Estimates for ideal, clean interfaces

Q: What does ML-estimated r2SCAN+rVV10 give for fluorite-type PtIn₂ (111) on rutile IrO₂ (101)?
A: The work of separation is 1.61 J/m².

Task: estimate the ML-estimated r2SCAN+rVV10 result for the Au (001)/Mo₂N (001) (anti-anatase structure) interface (remark: this method has passed no lab check, and failed one on pairs that react).
Answer: work of separation 2.74 J/m²

Task: estimate the ML-estimated r2SCAN+rVV10 result for tetragonal CrO₂ (100) on orthorhombic BaAg₂ (112).
Answer: work of separation 2.13 J/m²

Task: estimate the ML-estimated r2SCAN+rVV10 result for orthorhombic V₃B₄ (110) on cubic Ge (100) (remark: this method failed a lab check: work of separation).
Answer: work of separation 2.52 J/m²